Estimated by a model fitted to DFT

At the estimated r2SCAN+rVV10 level, MoO2(101) [P42/mnm] with a Re(0001) [P63/mmc] overlayer shows a work of separation of 3.19 J/m².
At the estimated r2SCAN+rVV10 level, CoAl2O4(111) [Fd-3m] with a NdBO3(011) [Pnma] overlayer shows a work of separation of 1.75 J/m².
According to estimated r2SCAN+rVV10, RbF(100) [Fm-3m] with a Gd2BiO2(103) [I4/mmm] overlayer (remark: this method failed a lab check: work of separation) has a work of separation of 0.61 J/m².
According to estimated r2SCAN+rVV10, As2Te3(001) [C2/m] with a HfSi2(021) [Cmcm] overlayer (remark: this method failed a lab check: work of separation) has a work of separation of 1 J/m².
At the estimated r2SCAN+rVV10 level, CdS(100) [F-43m] with a SnF3(100) [Fm-3m] overlayer shows a work of separation of 0.48 J/m².
At the estimated r2SCAN+rVV10 level, W2B(001) [I4/mcm] with a TmTl(100) [Pm-3m] overlayer shows a work of separation of 3.63 J/m².
At the estimated r2SCAN+rVV10 level, R-3m NaHF2(01-12) on Pna21 BeSiN2(010) shows a work of separation of 1.7 J/m².
At the estimated r2SCAN+rVV10 level, NaCl(110) [Fm-3m] with a PbTi3O7(100) [P21/m] overlayer shows a work of separation of 0.64 J/m².
At the estimated r2SCAN+rVV10 level, MoSi2(101) [I4/mmm] with a MgB2(10-10) [P6/mmm] overlayer shows a work of separation of 3.72 J/m².
At the estimated r2SCAN+rVV10 level, Ti(0001) in contact with S-terminated Ti2SC(0001) (remark: this method has passed no lab check, and failed one on pairs that react) shows a work of separation of 3.84 J/m².
At the estimated r2SCAN+rVV10 level, WC(10-11) [P-6m2] with a Hf3AlN(010) [Cmcm] overlayer shows a work of separation of 4.31 J/m².
At the estimated r2SCAN+rVV10 level, Hf3Al3C5(0001) [P63/mmc] with an Al(110) [Fm-3m] overlayer shows a work of separation of 2.03 J/m².
According to estimated r2SCAN+rVV10, SrMg2N2(0001) [P-3m1] with a TiB(001) [Pnma] overlayer (remark: this method failed a lab check: work of separation) has a work of separation of 2.28 J/m².
At the estimated r2SCAN+rVV10 level, NiO(100) [Fm-3m] with a TiO2(112) [I41/amd] overlayer shows a work of separation of 0.88 J/m².
According to estimated r2SCAN+rVV10, CuGaSe2(101) [I-42d] with an AuSn(10-10) [P63/mmc] overlayer (remark: this method failed a lab check: work of separation) has a work of separation of 0.77 J/m².
According to estimated r2SCAN+rVV10, Cmcm HfGe2(010) on I-42d ZnGeAs2(100) (remark: this method failed a lab check: work of separation) has a work of separation of 1.63 J/m².
According to estimated r2SCAN+rVV10, Fd-3m Ge(111) on P2/c GdTaO4(010) has a work of separation of 0.71 J/m².
According to estimated r2SCAN+rVV10, GaBO3(10-14) [R-3c] with a Li(100) [Im-3m] overlayer (remark: this method failed a lab check: work of separation) has a work of separation of 1.33 J/m².
At the estimated r2SCAN+rVV10 level, TaP(001) [I41md] with a MoC(10-10) [P-6m2] overlayer shows a work of separation of 5.56 J/m².
According to estimated r2SCAN+rVV10, Fm-3m Au(111) on R-3c RhF3(0001) (remark: this method failed a lab check: work of separation) has a work of separation of 1.32 J/m².
At the estimated r2SCAN+rVV10 level, GeSb2Te4(0001) [R-3m] with a ZnAs(010) [Pbca] overlayer shows a work of separation of 0.33 J/m².
At the estimated r2SCAN+rVV10 level, NaF(100) [Fm-3m] with a TiRu(100) [Pm-3m] overlayer (remark: this method failed a lab check: work of separation) shows a work of separation of 1.33 J/m².
At the estimated r2SCAN+rVV10 level, PtSe2(0001) [P-3m1] with a Sm(0001) [P63/mmc] overlayer shows a work of separation of 2.45 J/m².
At the estimated r2SCAN+rVV10 level, DyNiSb(100) [F-43m] with a BaSnO3(100) [Pm-3m] overlayer shows a work of separation of 2.24 J/m².
At the estimated r2SCAN+rVV10 level, InTe(110) [Fm-3m] with a Ti2GaC(0001) [P63/mmc] overlayer shows a work of separation of 2.94 J/m².
At the estimated r2SCAN+rVV10 level, PdSb2(111) [Pa-3] with a TiTc(100) [Pm-3m] overlayer shows a work of separation of 3.28 J/m².
At the estimated r2SCAN+rVV10 level, CoSi(111) [P213] with a HfMo2(111) [Fd-3m] overlayer shows a work of separation of 4.86 J/m².
At the estimated r2SCAN+rVV10 level, RbBr(100) [Fm-3m] with a MgSc2S4(100) [Fd-3m] overlayer shows a work of separation of 0.3 J/m².
According to estimated r2SCAN+rVV10, P-3m1 Hf2N2S(01-11) on Fd-3m ZnAl2S4(100) has a work of separation of 0.79 J/m².
At the estimated r2SCAN+rVV10 level, YSi2(103) [I41/amd] with a TiIr3(100) [Pm-3m] overlayer shows a work of separation of 5.58 J/m².
At the estimated r2SCAN+rVV10 level, Bi2MgO6(110) [P42/mnm] with a Nb3Se4(10-10) [P63/m] overlayer (remark: this method failed a lab check: work of separation) shows a work of separation of 3.87 J/m².
According to estimated r2SCAN+rVV10, Ta2B(001) [I4/mcm] with a Pd(100) [Fm-3m] overlayer has a work of separation of 5.46 J/m².